Estimates, from a fitted model

# ML-estimated thermal conductivity k [W m⁻¹ K⁻¹]; ML-estimated melting point [K]
Ta₂Te is 7.0 2100
cobalt(III) oxide is 17 1800
ZnO₀.₉₈S₀.₀₂ is 25 2100
MoZrLi₂O₆ is 3.1 1500
TbGaO3 is 5.7 2100
Sc₀.₀₈Al₀.₉₂N is 14 2400
Pb0.88Sn0.12S is 0.9 1200
GdRb₃Br₆ is 0.72 980
Na₃InTe₃ is 0.78 870
Y₂Si₂S₇ is 1.9 1400
AlKSe₂ is 1.6 1100
NaCa2Ti2F13 is 1.8 940
NH₆P₀.₉₉V₀.₀₁O₄ is 1.1 520
EuNaO₂ (#166) is 5.0 1900
CeOTeSe2 is 1.0 1200
SnLi₂EuSe₄ is 1.4 1200